Output of a DFT surrogate

At the ML-HSE06 level, C12H18N2Zn (space group #2) shows a predicted energy band gap of 3.96 eV.
According to ML-HSE06, CaMgBe2Zn4S8 (space group P-3m1) has a predicted energy band gap of 3.56 eV.
At the ML-HSE06 level, K9Na3Te2H3F17 (space group P21) shows a predicted energy band gap of 5.60 eV.
At the ML-evGW0 level, Si3Ag6Hg6Te2Se4S9 (space group #2) shows a predicted energy band gap of 1.44 eV.